the interface between chromium monoboride and InGaP2(001) was studied in ML-DFT-r2SCAN, where its interfacial energy γ equals 1.77 J/m^2. the interface between V3Pt and InAlP2(001) was studied in ML-DFT-r2SCAN, where its interfacial energy γ equals 0.53 J/m^2. Within ML-DFT-r2SCAN, the interface between diyttrium carbide and silicon(110) is found to have an interfacial energy γ of -0.30 J/m^2. Within ML-DFT-r2SCAN, the interface between yttrium antimonide and silicon(110), with interfacial Ga is found to have an interfacial energy γ of 0.96 J/m^2. Within ML-DFT-r2SCAN, the interface between NbRh and silicon(110), with interfacial Be is found to have an interfacial energy γ of -0.30 J/m^2. the interface between zirconium monosilicide and aluminum nitride (000-1) was studied in ML-DFT-r2SCAN, where its interfacial energy γ equals 2.29 J/m^2. the interface between palladium monotelluride and diamond(111) was studied in ML-DFT-r2SCAN, where its interfacial energy γ equals 3.68 J/m^2. Within ML-DFT-r2SCAN, the interface between Ag3Sb and SiGe(100) is found to have an interfacial energy γ of 0.64 J/m^2.